Surrogate-model predictions

ML-predicted r2SCAN+rVV10 gives PdCoO2(0001) [R-3m]/Pt2B(0001) [P63/mmc] an interface separation energy of 4.35 J m-2.

ML-predicted r2SCAN+rVV10 predicts that Nb3Al2C(100) [P4132]/Bi12GeO20(100) [I23] (remark: this method failed a lab check: work of separation) has an interface separation energy of 2.36 J m-2.

ML-predicted r2SCAN+rVV10 gives Mo2N(100) [I41/amd]/Ti2O3(0001) [R-3c] an interface separation energy of 2.06 J m-2.

ML-predicted r2SCAN+rVV10 gives V8N(100) [P42/mnm]/TaGe2(0001) [P6222] an interface separation energy of 4.59 J m-2.

ML-predicted r2SCAN+rVV10 predicts that Cmcm ZrTe5(010) on I4/mmm Pt2Si(101) has an interface separation energy of 0.88 J m-2.

ML-predicted r2SCAN+rVV10 gives the Mg(0001)/CuAl2-type Ta2Si(112) interface (remark: this method has passed no lab check, and failed one on pairs that react) a work of interfacial separation per unit area of 2.3 J m-2.

ML-predicted r2SCAN+rVV10 predicts that Ni2Si(100) [Pnma]/BeTe(100) [F-43m] (remark: this method failed a lab check: work of separation) has an interface separation energy of 1.97 J m-2.

ML-predicted r2SCAN+rVV10 gives MgF2(101) [P42/mnm]/YFeO3(110) [Pnma] an interface separation energy of 1.58 J m-2.

ML-predicted r2SCAN+rVV10 gives GaP(100) [F-43m]/BaTe(100) [Fm-3m] an interface separation energy of 0.57 J m-2.

ML-predicted r2SCAN+rVV10 gives Al5C3N(0001) [P63/mmc]/ThO2(111) [Fm-3m] an interface separation energy of 0.77 J m-2.

ML-predicted r2SCAN+rVV10 gives P4/mbm Hf3Si2(110) on P6/mmm LaGa2(0001) an interface separation energy of 3.41 J m-2.

ML-predicted r2SCAN+rVV10 gives the Mg(0001)/rock salt-type HfN(001) interface (remark: this method has passed no lab check, and failed one on pairs that react) a work of interfacial separation per unit area of 1.41 J m-2.

ML-predicted r2SCAN+rVV10 predicts that PtSe2(0001) [P-3m1]/MoTe2(0001) [P63/mmc] (remark: this method failed a lab check: work of separation) has an interface separation energy of 0.38 J m-2.

ML-predicted r2SCAN+rVV10 predicts that YSi(010) [Cmcm]/Ge2Sb2Te5(0001) [P-3m1] (remark: this method failed a lab check: work of separation) has an interface separation energy of 1.47 J m-2.

ML-predicted r2SCAN+rVV10 gives I4/mmm In(001) on Fm-3m LaTe(100) an interface separation energy of 1.24 J m-2.

ML-predicted r2SCAN+rVV10 predicts that Cmcm TiSi2(010) on Fm-3m Rh(100) has an interface separation energy of 5.58 J m-2.